Machine-learning estimates, not calculations

| formula | method | remark | result |
|---|---|---|---|
| I-4 Cu2ZnGeTe4 (001) covered by Pm-3m BaSnO3 (100) | ML-r2SCAN+rVV10 | - | separation work 1.6 J/m² |
| P6422 TaSi2(10-11) on P-3m1 MgBe2N2(0001) | ML-r2SCAN+rVV10 | this method failed a lab check: work of separation | separation work 1.1 J/m² |
| V(110) on Nb2C(0001) (anti-CdI2 structure) | ML-r2SCAN+rVV10 | this method has passed no lab check, and failed one on pairs that react | ideal work of separation (W_sep) 5.2 J/m² |
| Cc Cu2GeSe3 (010) covered by C2/m Al2O3 (100) | ML-r2SCAN+rVV10 | - | separation work 0.3 J/m² |
| Pnma Sb2S3 (101) covered by P-3m1 Pr2O2Se (01-11) | ML-r2SCAN+rVV10 | - | separation work 0.6 J/m² |
| P4132 Ta3Al2C(100) on F-43m LiZnN(100) | ML-r2SCAN+rVV10 | this method failed a lab check: work of separation | separation work 3 J/m² |
| Fm-3m TbTe(100) on Pm-3m HfIr3(100) | ML-r2SCAN+rVV10 | - | separation work 3 J/m² |
| Cmc21 Bi2SiO5 (100) covered by P63/mcm Zr5Ge3 (10-10) | ML-r2SCAN+rVV10 | this method failed a lab check: work of separation | separation work 4.2 J/m² |
| P-3m1 MgBr2 (0001) covered by P63/mmc Pt2Si3 (0001) | ML-r2SCAN+rVV10 | this method failed a lab check: work of separation | separation work 0.4 J/m² |
| P63mc MoN(10-10) on F-43m CdS(110) | ML-r2SCAN+rVV10 | this method failed a lab check: work of separation | separation work 1.1 J/m² |
| P63/mmc Ti2InN (10-10) covered by Pbcn W2C (101) | ML-r2SCAN+rVV10 | - | separation work 2.6 J/m² |
| P-6m2 WC (10-10) covered by P-6m2 NbN (10-12) | ML-r2SCAN+rVV10 | - | separation work 4.8 J/m² |
| P4/nmm BiOF (001) covered by C2/m Ga2O3 (100) | ML-r2SCAN+rVV10 | - | separation work 0.5 J/m² |
| P63/mmc Ru(10-10) on I-42d MgGeAs2(001) | ML-r2SCAN+rVV10 | this method failed a lab check: work of separation | separation work 3.1 J/m² |
| Pm-3m TiRu (100) covered by P63/mmc Tm (10-11) | ML-r2SCAN+rVV10 | - | separation work 4.1 J/m² |
| Pm-3m SmRh (111) covered by Pm-3m YbPd (110) | ML-r2SCAN+rVV10 | - | separation work 2.4 J/m² |
| Pm-3m AuZn(110) on Pm-3m FeNi3(110) | ML-r2SCAN+rVV10 | - | separation work 3.3 J/m² |
| Pnma YCuS2 (100) covered by I4/mmm NbGa3 (001) | ML-r2SCAN+rVV10 | this method failed a lab check: work of separation | separation work 1.2 J/m² |
| Pm-3m TiTc (100) covered by Fm-3m Th (111) | ML-r2SCAN+rVV10 | - | separation work 4.6 J/m² |
| R-3c Ga2O3 (01-12) covered by P63/mcm Hf5Si3 (10-10) | ML-r2SCAN+rVV10 | this method failed a lab check: work of separation | separation work 3.2 J/m² |
| Pm-3m TmMg (110) covered by I4/mmm TaNi2 (001) | ML-r2SCAN+rVV10 | - | separation work 3.9 J/m² |
| P6/mmm TiB2(10-11) on Fm-3m Ag(100) | ML-r2SCAN+rVV10 | - | separation work 2.3 J/m² |
| I-42d ZnSnSb2 (100) covered by P63/mmc Hf (10-11) | ML-r2SCAN+rVV10 | this method failed a lab check: work of separation | separation work 2.3 J/m² |
| I4mm Pb2ZrTiO6 (110) [perovskite (100)] covered by P-3m1 CaMg2Sb2 (0001) | ML-r2SCAN+rVV10 | - | separation work 1.3 J/m² |